Estimates only: a machine-learned model predicted what each named method would give, and no value below is a calculation or measurement. Some random noise has been added.

The short answer is that the ML-estimated r2SCAN work of adhesion (energy per area to part the interface into relaxed surfaces, leaving the impurity where the energy is lower) for Sn(100) on ZrSiO4(101) (zircon structure) with S at 7.9 atoms per nm² trapped beneath the film (remark: not checked against measurements) is about 0.68 J/m².
The predicted relaxed work of adhesion for TiN(001) deposited over 0.55 ML of O on C49-type TiSi2(001) (remark: this method has passed no lab check, and failed one on pairs that react), using ML-estimated r2SCAN+rVV10, is 1.48 J/m².
Going by ML-estimated r2SCAN, the relaxed separation energy per unit area for Ta(110)/tetragonal zirconia-type HfO2(001) with 3.9 atoms/nm² of S between film and substrate (remark: not checked against measurements) should be 0.6 J/m².
The relaxed work of separation for a layer of Cu(111) on a substrate of Ta3N5(011) (pseudobrookite structure) with an amount of N equivalent to 0.61 ML sandwiched between them (remark: this method failed its lab check), according to ML-estimated r2SCAN+rVV10, is about 0.18 J/m².
